Values estimated by a neural network for possibly hypothetical materials

ML-r2SCAN run on Ba4 Ni1 Zn1 in C2/c finished: ρ_calc = 4.26 g/cm3
ML-r2SCAN+rVV10 run on Ag1 Bi1 Mg1 Te3 in P21/m finished: ρ_calc = 6.80 g/cm3
ML-r2SCAN+U run on Cu3 Mn1 O11 V3 in Cc finished: ρ_calc = 4.41 g/cm3
ML-r2SCAN run on K2NaLi5SnP4 in P2/c finished: ρ_calc = 2.36 g/cm3
ML-r2SCAN run on Y5Au2Sn in I4/mcm finished: ρ_calc = 7.39 g/cm3
ML-r2SCAN run on Al2 In1 O6 Sr1 in R-3 finished: ρ_calc = 4.50 g/cm3
ML-r2SCAN run on Ac2 K3 O6 Sr1 in Pnma finished: ρ_calc = 5.32 g/cm3
ML-r2SCAN+U+rVV10 run on Ag4 F2 S1 in P21/c finished: ρ_calc = 7.30 g/cm3
ML-HSE06 run on As4 Co8 Ge1 P12 Si7 in P1 finished: ρ_calc = 4.94 g/cm3
ML-PBE0 run on Zr7Mo16TcO47F in Cm finished: ρ_calc = 6.06 g/cm3
ML-r2SCAN run on Ir1 Tc8 W1 in Amm2 finished: ρ_calc = 13.4 g/cm3
ML-r2SCAN+rVV10 run on Mg32Cd7HgS40 in C2/m finished: ρ_calc = 3.46 g/cm3